ML estimates for materials that may not exist (not simulated directly):

crystal & space group & case & functional & remark & result \\
\hline
Ni3Rh2Cd3 & R3m & (01-12) surface & ML-r2SCAN & - & γ_surf 1.35 J/m^2 \\
Sr₇La₂In₄Cu₂Pt₅ & P-4m2, tetragonal & - & ML-r2SCAN & - & elastic shear modulus 20.2 GPa \\
rhombohedral LiCoO₂(10-14) contacted by face-centered cubic Ag(111) & - & - & ML-r2SCAN+rVV10 with HSE06 band edges & this method failed a lab check & ΦBn 1.78 eV \\
IrZn & P2₁3, cubic & (201) slab & ML-r2SCAN & - & work function Φ 4.82 eV \\
HfMo2 on 4H-SiC(000-1) & - & - & ML-r2SCAN with HSE06 band edges & this method failed a lab check & ΦBn 1.55 eV \\
La₃GaN₄ & Cm, monoclinic & neutral Vac(N), in the nitrogen-rich limit & ML-r2SCAN & - & formation energy E_f 1.61 eV \\
GaVO₃Se & P1, triclinic & evaluated at temperature T = 300 K & ML-r2SCAN & - & lattice thermal conductivity κl in the absence of isotopic disorder 4.0 W/(m K) \\
Pd5S8 & C2/m & (20-1) surface & ML-r2SCAN & - & γ_surf 0.30 J/m^2 \\
crystalline IrY in contact with a-HfO₂ & - & - & ML-r2SCAN & a learned potential made the glass & unrelaxed work of adhesion 3.87 J/m^2 \\
MnPd₆Pt & Fm-3m, cubic & neutral Vac(Pt), in the platinum-rich limit & ML-r2SCAN & - & formation energy E_f 1.54 eV \\
YGd3Ir2 & Ibam & - & ML-r2SCAN & - & ħω_p 2.48 eV \\
cubic CaSe(100) contacted by hexagonal NiSb(10-10) & - & - & ML-r2SCAN+rVV10 with HSE06 band edges & this method failed a lab check & ΦBn 1.91 eV \\
crystalline Zr₃MoC₄ in contact with a-Al₂O₃ & - & - & ML-r2SCAN & a learned potential made the glass; this method failed a lab check & EWF 3.91 eV \\
magnesium indate (MgIn₂O₄) & Fd-3m, cubic & neutral Vac(O), in the oxygen-rich limit & ML-r2SCAN & - & formation energy E_f 4.75 eV \\
HfY in contact with a-HfO₂ & - & - & ML-r2SCAN & a learned potential made the glass; this method failed a lab check & EWF 3.31 eV \\
Cs₄SnPb₂S₆ & C2, monoclinic & (010) slab & ML-r2SCAN & - & γ_surf 0.16 J/m^2 \\